| Formula | Symmetry | Case | Functional | Remark | Result |
|---|---|---|---|---|---|
| C13H12O5 | P21 | (201) surface | ML-DFT (r2SCAN) | - | specific surface energy 0.1 J m-2 |
| ZrO2 with a MoW overlayer, with 2 O/nm² at the interface | - | - | ML-DFT (r2SCAN) | a learned potential made the glass | unrelaxed Wad 3.2 J m-2 |